Estimates from a network trained on simulations for materials that may not exist (not calculations).

At the ML-r2SCAN level, Sr3BiO6 (R-3) (remark: without LO-TO splitting) shows a highest optical phonon frequency at Γ of 570 cm^-1.
According to ML-HSEsol, Be3Al2Te6 (R3) (remark: without LO-TO splitting) has a highest optical phonon frequency at Γ of 499 cm^-1.
At the ML-r²SCAN+rVV10 level, AsF3 (Pnma) (remark: without LO-TO splitting) shows a highest optical phonon frequency at Γ of 693 cm^-1.
At the ML-r²SCANh level, BaSbO2I (Cmcm) (remark: without LO-TO splitting) shows a highest optical phonon frequency at Γ of 573 cm^-1.